## glassy Ga–Ge–As–Te (25 at.% Ga, 27 at.% Ge, 40 at.% As and 8 at.% Te)
ML-r²SCAN+D3 results
remark: a learned potential made the glass
E_form: -0.2 eV per atom

## glassy Ge–As–Se–S (18 at.% Ge, 25 at.% As, 17 at.% Se and 40 at.% S)
ML-r²SCAN+D3 results
remark: a learned potential made the glass
E_form: -0.1 eV per atom

## glassy As–Te–Se (56 at.% As, 30 at.% Te and 14 at.% Se)
ML-r²SCAN+D3 results
remark: a learned potential made the glass
E_form: 0.1 eV per atom

## glassy Al–Sb–Se (2 at.% Al, 5 at.% Sb and 93 at.% Se)
ML-r²SCAN+D3 results
remark: a learned potential made the glass
E_form: 0.0 eV per atom

## glassy silicon scandium oxide (Sc/(Si+Sc) = 0.1)
ML-r²SCAN results
remark: a learned potential made the glass
E_form: -3.0 eV per atom

## amorphous Ge21Se55S24
ML-r²SCAN+D3 results
remark: a learned potential made the glass
E_form: -0.1 eV per atom

## glassy silicon strontium titanium oxide (Sr/(Si+Sr+Ti) = 0.27, Ti/(Si+Sr+Ti) = 0.07)
ML-r²SCAN results
remark: a learned potential made the glass
E_form: -3.1 eV per atom

## amorphous Mg60Si40 oxynitride with 5% N
ML-r²SCAN results
remark: a learned potential made the glass
E_form: -2.8 eV per atom